* amorphous Si56Sc39Ti5 oxide: ML-r²SCAN (remark: a learned potential made the glass) energy of formation -3.2 eV/atom